Estimates, from a fitted model

compound | ML-estimated high-frequency dielectric constant
BrF: 3.67
BiSe2SbO: 21.9
Mg2PdO3: 4.75
Pb1.83Mg0.3Nb1.7O6.39: 5.7
Nd2HfGa2O8: 3.89
Bi3Te4Br5O10: 5.5
Sm2CdO4: 4.13
Sm2Se1.7Te0.3O7: 3.87
Ca3Gd4Al4H2O16: 3.75
Pb1.83Mg0.23Nb1.77O6.39: 5.7
MnSnS3: 7.5
Na3HoFe3Cl15: 3.14
Ca0.12Y0.88RuO3: 7.0
Rb2Ni3Te4: 8.1
Al4CoPtO8: 3.67
TeCl6: 3.46
HfBr4: 3.66
Ca6ZrO8: 3.43
Al0.5In0.5N: 5.1
NaSr2I2O2: 3.55
Co2Te0.9Zr0.1O3F2: 3.54
Tb3Tl2Cr3Se6S4: 8.7
RbSeCl7: 3.69